Estimates for ideal, clean interfaces

Crystal	Theory	Remark	W_sep [J m-2]
Nb(100)/Pr2O2S(01-11)	surrogate r²SCAN+rVV10	this method failed a lab check: work of separation	1.67
Co2FeAl(110)/CdSnP2(110)	surrogate r²SCAN+rVV10	this method failed a lab check: work of separation	2.53
P21/m NbSe3(001) on Fm-3m Ag(111)	surrogate r²SCAN+rVV10	-	1.01
interface between Cu3Au(111) and Al-terminated V2AlC(0001)	surrogate r²SCAN+rVV10	this method has passed no lab check, and failed one on pairs that react	3.18
Ta2GaC(0001)/LaMg3(111)	surrogate r²SCAN+rVV10	-	3.21
HoRh(110)/TaSi2(0001)	surrogate r²SCAN+rVV10	-	3.51
SrTe(100)/K2PdCl4(001)	surrogate r²SCAN+rVV10	-	0.24
Cu2CdSnS4(001)/Cu2WS4(001)	surrogate r²SCAN+rVV10	-	0.41
BaMoO3(100)/VNi3(001)	surrogate r²SCAN+rVV10	-	3.22
Y3Ge4(001)/Pa(101)	surrogate r²SCAN+rVV10	-	2.62
YZn(100)/RbLuS2(10-14)	surrogate r²SCAN+rVV10	this method failed a lab check: work of separation	0.9
Pm-3m TbMg(100) on C2/c Bi2Ti4O11(100)	surrogate r²SCAN+rVV10	this method failed a lab check: work of separation	2.96
Cu(100)/NbRh3(100)	surrogate r²SCAN+rVV10	-	3.82
Nb5Ge3(211)/NaInS2(10-11)	surrogate r²SCAN+rVV10	this method failed a lab check: work of separation	1.09
cubic ZnS(100)/cubic PbTiO3(100)	surrogate r²SCAN+rVV10	-	1.28
Mo2C(010)/PbCl2(001)	surrogate r²SCAN+rVV10	this method failed a lab check: work of separation	1.33